Au₂S₃ (space group P2₁/c), (010) surface, from the bulk band edges
functional: ML-r2SCAN+rVV10
IP: 5.8 eV

CaLa₃TaMo₂O₁₁ (space group P1̄), (110) surface, from the bulk band edges
functional: ML-DFT-HSE06
IP: 3.3 eV

Mg₄MnO₅ (space group I4/m), (001) surface, from the bulk band edges
functional: ML-DFT-r2SCAN
IP: 3.6 eV

Co₂HfSnO₆ (space group I4₁22), (100) surface, from the bulk band edges
functional: ML-DFT-HSE06
IP: 6.4 eV